Machine-learning estimates, not calculations

1. niobium monoxide (100) on top of chromium monoboride (010): ML-predicted r2SCAN+rVV10 interface separation energy 6.4 J m-2
2. ScRh₃(100) on top of gold(111): ML-predicted r2SCAN+rVV10 interface separation energy 3.3 J m-2
3. platinum manganese (110) on top of lithium niobate (112̄0): ML-predicted r2SCAN+rVV10 (remark: this method failed a lab check: work of separation) interface separation energy 1.5 J m-2
4. nickel carbide (011̄2) on top of LaZn₅(101̄0): ML-predicted r2SCAN+rVV10 interface separation energy 3.4 J m-2